Estimated by a model fitted to DFT

Pm-3m ScPd3 (111) covered by Pm-3m ScPt3 (111)
functional: surrogate r2SCAN+rVV10
work of separation: 4.2 J/m²

P6_3/mmc Zr (10-10) covered by I4/mmm WSi2 (101)
functional: surrogate r2SCAN+rVV10
work of separation: 4.2 J/m²

I41/amd WB(001) on Pm-3m MgAu(110)
functional: surrogate r2SCAN+rVV10
work of separation: 2.5 J/m²

P4/nmm CaHCl (001) covered by Pnnm PtGe2 (110)
functional: surrogate r2SCAN+rVV10
remark: this method failed a lab check: work of separation
work of separation: 0.2 J/m²

P6_3/mmc Hf (10-10) covered by P6_3/mmc Nb2AlC (0001)
functional: surrogate r2SCAN+rVV10
work of separation: 4.5 J/m²

I41/amd YSi2(103) on I4/mmm La2BiO2(103)
functional: surrogate r2SCAN+rVV10
work of separation: 1.4 J/m²

P-6m2 WC (10-10) covered by P-3m1 Sc2C (01-11)
functional: surrogate r2SCAN+rVV10
work of separation: 3.6 J/m²

R-3m Sr3P2O8 (0001) covered by Pm-3m Cu3Au (111)
functional: surrogate r2SCAN+rVV10
remark: this method failed a lab check: work of separation
work of separation: 0.6 J/m²

Fm-3m Rb2O (110) covered by R-3m RbSmS2 (10-11)
functional: surrogate r2SCAN+rVV10
work of separation: 0.7 J/m²

P-3m1 Ni2In3 (0001) covered by Fm-3m ThN (111)
functional: surrogate r2SCAN+rVV10
work of separation: 2.7 J/m²

P-3m1 Sm2O2S (0001) covered by P-6m2 ZrTe (11-20)
functional: surrogate r2SCAN+rVV10
remark: this method failed a lab check: work of separation
work of separation: 1.5 J/m²

I-42m Cu2ZnGeS4 (001) covered by Fm-3m Ar (110)
functional: surrogate r2SCAN+rVV10
work of separation: 0.2 J/m²